Approximate values from a learned model for known or invented materials:

Calculations on V4FeCuS12 (C2) with ML-r2SCAN+U yield a B/G of 1.8.
With ML-r2SCAN meta-GGA, we obtain for In3Pt2Sr (P6/mmm) a B/G of 2.6.
Calculations on IrSnBiO6 (P-31c) with ML-r2SCAN meta-GGA yield a B/G of 2.4.
With ML-r2SCAN meta-GGA, we obtain for BiRhTi (Pnma) a B/G of 3.9.
Calculations on Sc2ZnGa9 (P4/mmm) with ML-r2SCAN meta-GGA yield a B/G of 3.8.
Calculations on V3Si3Zn2 (R32) with ML-r2SCAN meta-GGA yield a B/G of 1.5.
Calculations on Cr2ZnB2 (P4/mbm) with ML-r2SCAN meta-GGA yield a B/G of 1.3.
Calculations on C3H3AgO3 (P21/c) with ML-r2SCAN+rVV10 yield a B/G of 2.6.
Calculations on BeSiNi3 (C2/m) with ML-r2SCAN meta-GGA yield a B/G of 2.6.
Calculations on La8SiSb3S4 (Immm) with ML-r2SCAN+rVV10 yield a B/G of 1.8.
Calculations on CuNd4Te3 (I-4) with ML-r2SCAN meta-GGA yield a B/G of 2.2.
Calculations on SrGa2Co6As2 (C2/m) with ML-r2SCAN meta-GGA yield a B/G of 1.9.